Approximate values: calculated results with some random noise added.

For the trigonal ZrSe$_{2}$(0001)/γ-Sr$_{2}$GeSe$_{4}$(010) heterojunction, the conduction offset (film less substrate) expected from approximate r2SCAN+rVV10 with HSE06 band edges is about -2.08 eV.
With approximate r2SCAN+rVV10 with HSE06 band edges, the conduction offset (film less substrate) for the cubic Ge(100)/cubic KMgF$_{3}$(100) heterojunction is about -3.63 eV.
As for I-42d CuGaSe2(110) on F-43m YNiSb(110), the conduction offset (film less substrate) with approximate r2SCAN+rVV10 with HSE06 band edges comes out at 0.32 eV.
For the orthorhombic perovskite NaMgF$_{3}$(001)/fluorite CaF$_{2}$(110) heterojunction, the approximate r2SCAN+rVV10 with HSE06 band edges conduction offset (film less substrate) is -0.88 eV.
Property: conduction offset (film less substrate); system: the cubic GaP(110)/orthorhombic Sb$_{2}$S$_{3}$(100) heterojunction; approximate r2SCAN+rVV10 with HSE06 band edges value: 1.0 eV.
Q: What is the approximate r2SCAN+rVV10 with HSE06 band edges conduction offset (film less substrate) for the hexagonal MoSe$_{2}$(0001)/zinc-blende ZnTe(110) heterojunction? A: about -0.20 eV.
The conduction offset (film less substrate) that approximate r2SCAN+rVV10 with HSE06 band edges assigns to the half-Heusler ThNiSn(110)/fluorite CaF$_{2}$(110) heterojunction is -2.9 eV.
For a system consisting of the tetragonal Bi$_{2}$OS$_{2}$(001)/rhombohedral BaTiO$_{3}$(11$\bar{2}$0) heterojunction, the approximate r2SCAN+rVV10 with HSE06 band edges conduction offset (film less substrate) is about -0.8 eV.
Approximate r2SCAN+rVV10 with HSE06 band edges | F-43m BN(110) on R-3m Sb2Te3(0001) | conduction offset (film less substrate) | 2.56 eV
The conduction offset (film less substrate) obtained with approximate r2SCAN+rVV10 with HSE06 band edges for R3c Ag3AsSe3(11-20) on P42/mnm TiO2(110) is 1.13 eV.
For the tetragonal HgCdTe$_{2}$(100) [zincblende (110)]/scheelite-type ZrGeO$_{4}$(112) heterojunction, approximate r2SCAN+rVV10 with HSE06 band edges gives the conduction offset (film less substrate) as about -3.1 eV.
The approximate r2SCAN+rVV10 with HSE06 band edges conduction offset (film less substrate) for the monoclinic ZnSiO$_{3}$(100)/rhombohedral Sr$_{3}$P$_{2}$O$_{8}$(0001) heterojunction is -2.0 eV.
Our approximate r2SCAN+rVV10 with HSE06 band edges estimate of the conduction offset (film less substrate) for the α-Bi$_{2}$Ti$_{4}$O$_{11}$(100)/rhombohedral SnSb$_{2}$Te$_{4}$(0001) heterojunction is about 0.97 eV.
The approximate r2SCAN+rVV10 with HSE06 band edges data give the conduction offset (film less substrate) for the cubic Mg$_{2}$Ge(111)/trigonal Mg$_{4}$Ta$_{2}$O$_{9}$(0001) heterojunction as -0.3 eV.
For reference, the approximate r2SCAN+rVV10 with HSE06 band edges conduction offset (film less substrate) for the monoclinic HfO$_{2}$(10$\bar{1}$)/rhombohedral RbSmSe$_{2}$(10$\bar{1}$1) heterojunction (remark: 4f levels left out) is about 1.8 eV.
